Estimated by a model fitted to DFT

{"compound": "P42/mnm MgTa2O6(101) deposited on Fm-3m Na2Te(110)", "method": "estimated r2SCAN+rVV10", "work of separation [J m⁻²]": 0.54}
{"compound": "P63/mcm Ti5Si3(10-11) on I4/mmm In(101)", "method": "estimated r2SCAN+rVV10", "work of separation [J m⁻²]": 2.29}
{"compound": "Pm-3m HoRh(110) on I-43d Cu15Si4(110)", "method": "estimated r2SCAN+rVV10", "work of separation [J m⁻²]": 3.14}
{"compound": "AgMg(110)/bixbyite-type Sc2O3(110)", "method": "estimated r2SCAN+rVV10", "remark": "this method failed a lab check: a work of adhesion's change between two substrates", "work of separation [J m⁻²]": 1.35}
{"compound": "Fm-3m TbN(100) on Ia-3 Sc2O3(100)", "method": "estimated r2SCAN+rVV10", "work of separation [J m⁻²]": 1.53}
{"compound": "P63/mmc Re(0001) on P21/c Pd7Se2(001)", "method": "estimated r2SCAN+rVV10", "work of separation [J m⁻²]": 3.42}
{"compound": "Fm-3m TiN(100) deposited on P4/nmm SrHCl(001)", "method": "estimated r2SCAN+rVV10", "remark": "this method failed a lab check: work of separation", "work of separation [J m⁻²]": 0.45}
{"compound": "Pm-3m YPt3(110) deposited on Fm-3m Au(110)", "method": "estimated r2SCAN+rVV10", "work of separation [J m⁻²]": 3.64}